Estimates, from a fitted model

Table. ML-estimated in-plane lattice constant [Å].
Ce0.04Nd0.96Ni0.72Bi2.14 (P4/nmm) is 5.17
K0.08Pr3Tl0.92N0.924O0.14 (Pm-3m) is 5.03
Ti2Te2P0.92As0.08 (R-3m) is 3.68
LuMn6Ga0.68Ge5.32 (P6/mmm) is 5.11
Sn2Fe2Ce (I4/mmm) is 4.28
Sm2Ru1.9Ir0.1O7 (Fd-3m) is 10.7
YbB4Ru4 (I41/acd) is 7.8
Ni2Ag5CeN12O24 (Pn-3) is 10.5
AuCd2HoB2 (I4/mmm) is 5.23
Zr0.51Cd0.49O2 (P42/nmc) is 6.3
Ca3Ir(BaSr)3 (P63/m) is 9.7
Cu8Ge5Ca4O16N8 (P42/mmc) is 7.6
MgCePO (P4/nmm) is 4.08
Pt0.08Ti1.92Ni (Fd-3m) is 9.2
Y0.9Yb0.1Sb (Fm-3m) is 7.0
Li2.4Ge0.016In0.784Ag0.8 (F-43m) is 7.6
scandium bismuthide (P4/mmm) is 5.45
BaLaFe0.92Mn0.08CuO5.49 (P4/mmm) is 3.94
CaCo1.235Fe0.0133As2Ir0.6517 (I4/mmm) is 4.04
TlGaTe8Hg5 (F-43m) is 9.1
HgSr2P2 (I4/mmm) is 4.80
AlRb3Cl6 (Fm-3m) is 11.0
Fe0.84Co0.16Se (P4/nmm) is 3.91
Li6Cl3N (Fm-3m) is 6.7